Task: estimate the ML-r²SCAN result for Sr$_6$Hf$_3$ZrSn$_2$N$_{12}$ (space group C2/m) (evaluated at temperature T = 300 K).
Answer: isotopically pure lattice thermal conductivity 4.9 W/(m K)